Crystal & Symmetry & Method & Reciprocal dispersive power \\
\hline
Na1 O4 P2 Tl1 & C2, monoclinic & ML-r2SCAN shifted to the HSE06 gap & 23.5 \\